A fitted model's guesses for materials that may not exist.

| formula | symmetry | case | method | electron work function [eV] |
|---|---|---|---|---|
| Mg$_5$Si$_2$ | P6$_3$/mmc | (0001) surface | ML-DFT (r2SCAN) | 3.2 |